Machine-learning estimates, not calculations

Q: What does surrogate r2SCAN+rVV10 give for NaCl-type NaH(100) grown on tetragonal SrWO$_{4}$(001)?
A: The work of separation is 0.38 J/m².

Q: What does surrogate r2SCAN+rVV10 give for hexagonal Nb$_{2}$AlC(0001) grown on cubic ZrB$_{12}$(111)?
A: The work of separation is 8.13 J/m².

Task: estimate the surrogate r2SCAN+rVV10 result for hexagonal Be(0001) grown on orthorhombic SrZnO$_{2}$(100) (remark: this method failed a lab check: work of separation).
Answer: work of separation 1.8 J/m²

Q: What does surrogate r2SCAN+rVV10 give for tetragonal TiAl$_{3}$(001) grown on cubic V$_{3}$Ge(100)?
A: The work of separation is 3.63 J/m².

Task: estimate the surrogate r2SCAN+rVV10 result for P-3m1 Co2AlSi2(0001) on Ccce AuSn4(010).
Answer: work of separation 1.44 J/m²

Task: estimate the surrogate r2SCAN+rVV10 result for orthorhombic perovskite-type CaTiO$_{3}$(001) covered by Mo(110) (remark: this method failed a lab check: a work of adhesion's change between two substrates).
Answer: work of separation 1.96 J/m²

Q: What does surrogate r2SCAN+rVV10 give for CuZn(110) on V2C(111) (ζ-Fe2N structure) (remark: this method has passed no lab check, and failed one on pairs that react)?
A: The work of separation is 3.07 J/m².

Q: What does surrogate r2SCAN+rVV10 give for trigonal TiS$_{2}$(0001) grown on orthorhombic Ca$_{2}$Ge(001)?
A: The work of separation is 1.39 J/m².